BaCu6Ge2S8 in Pbcm, Sb on Ge's site | ML-r2SCAN with HSE06 band edges (remark: further charges may be stable) | acceptor ionization energy (−/0): 1.1 eV
ScTaO4 in Cmcm, No. 63, Ta_{i} center | ML-DD-RSH-CAM (remark: further charges may be stable) | acceptor ionization energy (−/0): 5.9 eV
BeGa4P4Se in R3m, No. 160, Li_{Be} center | ML-HSE06 (remark: further charges may be stable) | acceptor ionization energy (−/0): 0.1 eV
Cd2ScTaO6 in P21/c, No. 14, Cl_{O} center | ML-r2SCAN with HSE06 band edges (remark: further charges may be stable) | acceptor ionization energy (−/0): 4.2 eV
Ag2GaBS4 in I-4, Hf on Ga's site | ML-r2SCAN with HSE06 band edges (remark: further charges may be stable) | acceptor ionization energy (−/0): 2.5 eV
CuP2Se in Pbca, N on Se's site | ML-DD-RSH-CAM (remark: further charges may be stable) | acceptor ionization energy (−/0): 0.7 eV
K9Cu9Sb8P9 in R3c, Au on Sb's site | ML-r2SCAN with HSE06 band edges (remark: further charges may be stable) | acceptor ionization energy (−/0): 0.5 eV
CdZnS2 in Cm, N on S's site | ML-r2SCAN with HSE06 band edges (remark: further charges may be stable) | acceptor ionization energy (−/0): 0.5 eV